Estimates for ideal, clean interfaces

formula  functional  remark  work of separation (WoS) [J/m2]
Pm-3m TbHg(110) on Pnma Ba3GeO(010)  surrogate r²SCAN+rVV10  this method failed a lab check: work of separation  1.15
C15 ZrW2(100) covered by monoclinic TaTe2(20-1)  surrogate r²SCAN+rVV10  -  2.04